Estimated by a model fitted to DFT

Compound; Case; Method; Remark; Result
polar orthorhombic HfO2; C on Hf's site next to Mn on Hf's site; ML-estimated HSE06; shallow levels aren't counted; location of ε(-4/-5) above the valence band edge 4.87 eV
θ-Al2O3; single N interstitial and Lu at a site normally held by Al on neighbouring sites; ML-HSE06; shallow levels aren't counted; 0/-1 level, VBM-referenced 2.93 eV